ML estimates (not calculations)

We ran ML-DFT-r2SCAN on Y$_4$Ge$_3$Sb$_8$Pt$_6$Au$_3$ (#123) and found that its reflectivity for light of wavelength 550 nm is 54.3 %.
We ran ML-DFT-r2SCAN on ZnRuB$_2$ (#62) and found that its reflectivity for light of wavelength 550 nm is 48.9 %.
We ran ML-DFT-r2SCAN on MgNi$_7$Sb$_2$ (#139) and found that its reflectivity for light of wavelength 550 nm is 61.7 %.
We ran ML-DFT-r2SCAN on Y$_5$Ni$_2$In (#140) and found that its reflectivity for light of wavelength 550 nm is 53.7 %.
We ran ML-DFT-r2SCAN on Sr2Pd3PtAl4 (P-4m2) and found that its reflectivity for light of wavelength 550 nm is 70.1 %.
We ran ML-DFT-r2SCAN on AlAu2N4SbSc8 (P-6m2, #187) and found that its reflectivity for light of wavelength 550 nm is 43.0 %.
When Ta$_2$PtS$_7$ (#12) is calculated with ML-r2SCAN+rVV10, the reflectivity for light of wavelength 550 nm is 34.6 %.
When Ca$_4$La$_2$Co$_6$Os$_3$Ru$_3$ (#10) is calculated with ML-DFT-r2SCAN, the reflectivity for light of wavelength 550 nm is 55.8 %.
When WRh6Pt (C2/m) is calculated with ML-DFT-r2SCAN, the reflectivity for light of wavelength 550 nm is 74.3 %.
We ran ML-DFT-r2SCAN on YIrRhSn (#216) and found that its reflectivity for light of wavelength 550 nm is 44.6 %.
When CoNi$_6$Rh$_2$ (#12) is calculated with ML-DFT-r2SCAN, the reflectivity for light of wavelength 550 nm is 68.7 %.
We ran ML-DFT-r2SCAN on Zr$_4$ZnAgN$_2$ (#187) and found that its reflectivity for light of wavelength 550 nm is 49.3 %.
We ran ML-DFT-r2SCAN on PaNbAl$_3$Ga$_3$Si (#38) and found that its reflectivity for light of wavelength 550 nm is 57.8 %.
We ran ML-DFT-r2SCAN on V$_6$PdSn$_2$ (#189) and found that its reflectivity for light of wavelength 550 nm is 52.8 %.
We ran ML-DFT-r2SCAN on CaMo2Al20 (Fd-3m) and found that its reflectivity for light of wavelength 550 nm is 65.0 %.
When Ca2MgHfN (P4/mmm) is calculated with ML-DFT-r2SCAN, the reflectivity for light of wavelength 550 nm is 44.9 %.
When SrLaMg (Pnma) is calculated with ML-DFT-r2SCAN, the reflectivity for light of wavelength 550 nm is 61.5 %.
We ran ML-DFT-r2SCAN on Ba$_2$S$_4$Sn$_3$P (#115) and found that its reflectivity for light of wavelength 550 nm is 30.4 %.
When Rh$_3$Co$_5$ (#65) is calculated with ML-DFT-r2SCAN, the reflectivity for light of wavelength 550 nm is 64.9 %.
We ran ML-DFT-r2SCAN on Ca$_2$Ag$_3$AuAl$_4$ (#115) and found that its reflectivity for light of wavelength 550 nm is 70.5 %.
We ran ML-DFT-r2SCAN on GdRhSi (P-31m) and found that its reflectivity for light of wavelength 550 nm is 47.9 %.
When SeSc$_4$N$_3$ (#123) is calculated with ML-DFT-r2SCAN, the reflectivity for light of wavelength 550 nm is 18.6 %.
We ran ML-DFT-r2SCAN on Mg$_5$Zn$_6$In (#71) and found that its reflectivity for light of wavelength 550 nm is 83.9 %.
When SrCa2MgPd4 (R-3m) is calculated with ML-DFT-r2SCAN, the reflectivity for light of wavelength 550 nm is 57.0 %.